Calculated results with some random noise added

When the first-neighbour pair formed by one La atom in place of a host Hf atom and N at a site normally held by O in monoclinic HfO2 (space group P21/c) is calculated with approximate HSE06 (remark: the host may rearrange around La_Hf–N_O(+3)), the binding energy (positive if they attract) (La_Hf(-1) + N_O(+4) → La_Hf–N_O(+3)) is 1.26 eV.
We ran approximate HSE06 on a complex of Zn substituting for Si and an extra, interstitial O atom in silicon and found that its binding energy of the neutral pair is 0 eV.